Surrogate-model predictions

ML-estimated r²SCAN+rVV10 run on fcc Pb(100) covered by hexagonal NbSi₂(0001) finished: work of separation = 1.59 J m⁻²
ML-estimated r²SCAN+rVV10 run on Ir(001) on LiCl(110) (rock salt structure) (remark: this method failed a lab check: a work of adhesion's change between two substrates) finished: work of separation = 0.71 J m⁻²
ML-estimated r²SCAN+rVV10 run on Pnma Ni2Si(101) on P4/mmm TiAl(101) finished: work of separation = 3.91 J m⁻²
ML-estimated r²SCAN+rVV10 run on Cu₃Au(111)/β-gallia-type Al₂O₃(100) interface (remark: this method failed a lab check: a work of adhesion's change between two substrates) finished: work of separation = 0.61 J m⁻²
ML-estimated r²SCAN+rVV10 run on Im-3m Na(100) on I4/mcm SrS2(112) (remark: this method failed a lab check: work of separation) finished: work of separation = 1.41 J m⁻²
ML-estimated r²SCAN+rVV10 run on orthorhombic antiperovskite Ba₃GeO(010) covered by cubic LaSn₃(100) (remark: this method failed a lab check: work of separation) finished: work of separation = 0.93 J m⁻²
ML-estimated r²SCAN+rVV10 run on Fm-3m Ca(110) on Pnnm FeSe2(101) (remark: this method failed a lab check: work of separation) finished: work of separation = 2.35 J m⁻²
ML-estimated r²SCAN+rVV10 run on P6/mmm YSi2(10-11) on R-3 CaSnO3(01-12) (remark: this method failed a lab check: work of separation) finished: work of separation = 1.45 J m⁻²
ML-estimated r²SCAN+rVV10 run on hexagonal Na₃P(0001) covered by orthorhombic Cu₂SnTe₃(101) (remark: this method failed a lab check: work of separation) finished: work of separation = 0.69 J m⁻²
ML-estimated r²SCAN+rVV10 run on D022 NbGa₃(001) covered by hexagonal Re(10-11) finished: work of separation = 4.8 J m⁻²
ML-estimated r²SCAN+rVV10 run on orthorhombic BaTiO₃(100) covered by orthorhombic Cr₃C₂(001) (remark: this method failed a lab check: work of separation) finished: work of separation = 3.38 J m⁻²
ML-estimated r²SCAN+rVV10 run on P21/c La2SiO5(10-1) on P4/nmm BiOCl(001) finished: work of separation = 0.34 J m⁻²